crystal & functional & valence offset (film less substrate) [eV] \\
\hline
Fm-3m MgSe(100) on Fm-3m MgO(100) & ML-r2SCAN+rVV10 with HSE06 band edges & 1.7 \\